compound, symmetry, functional, electrical resistivity at 300 K [micro-ohm cm]
FeZnP, P-43m, ML-r2SCAN, 52